melt-quenched amorphous Hf0.44N0.35H0.21 (ρ = 2.402 g/cm³) | ML-r2SCAN+rVV10 (remark: a learned potential made the glass) | Young modulus: 202 GPa
Ca0.5Pb0.5Zr0.75Sn0.25O3/Y0.5Bi0.5Sc0.75Lu0.25O3, coherently strained to (001)-oriented KTaO3 | an ML model of a dielectric-dependent hybrid + spin-orbit coupling (remark: this method failed a lab check) | conduction band offset E_c(Y0.5Bi0.5Sc0.75Lu0.25O3) − E_c(Ca0.5Pb0.5Zr0.75Sn0.25O3): -0.2 eV
Ti10MnGa2Ni36Sn3 (P3m1, trigonal) | ML-r2SCAN, from the Fermi surface | mean plasma frequency: 1.7 eV
amorphous Si79C21 at 2.255 g/cm³ | ML-r2SCAN+rVV10 (remark: a learned potential made the glass) | Young modulus: 125 GPa